Approximate values from a learned model for real and hypothetical materials.

ML-r2SCAN on a learned potential's paths run on Zn3BeS4 [No. 121], migration of the Be vacancy, ion charge: 2, path: the easiest finished: migration barrier = 1.7 eV
ML-HSE06 on a learned potential's paths run on C6H8B2O4 [P-1], B migration by the vacancy mechanism, charge: 2, path: the easiest finished: migration barrier = 1.5 eV
ML-r2SCAN on a learned potential's paths run on aluminum nitride (AlN) [No. 2], migration of the Al vacancy, ion charge: 3, path: the easiest finished: migration barrier = 1.9 eV
ML-r2SCAN on a learned potential's paths run on CaCuAl [No. 62], migration of the Ca vacancy, path: the easiest finished: migration barrier = 0.6 eV